* monolayer Sb2Te3 on ZrTe2: ML-r²SCAN+rVV10 unrelaxed work of separation 0.26 J/m²
* monolayer SnS2 on TiN(100): ML-r²SCAN+rVV10 unrelaxed work of separation 1.21 J/m²
* TiTe2–HfS2 monolayer interface: ML-r²SCAN+rVV10 unrelaxed work of separation 0.25 J/m²
* Cu3Au(111)–MoSSe monolayer (S side down) interface: ML-r²SCAN+rVV10 unrelaxed work of separation 0.85 J/m²
* Cd(10-10)–Bi2Te3 monolayer interface: ML-r²SCAN+rVV10 unrelaxed work of separation 0.44 J/m²
* Ta2Se–InSe monolayer interface: ML-r²SCAN+rVV10 unrelaxed work of separation 0.30 J/m²
* Cd(10-10)–MoSSe monolayer (S side down) interface: ML-r²SCAN+rVV10 unrelaxed work of separation 0.47 J/m²
* PtTe2–MoSe2 monolayer interface: ML-r²SCAN+rVV10 unrelaxed work of separation 0.28 J/m²